# Neural-network predictions for materials that may not exist (not first-principles results)

compound  space group  method  formation energy with SOC [eV/atom]
MgNiIrMn  F-43m, cubic  ML-DFT-r2SCAN  -0.31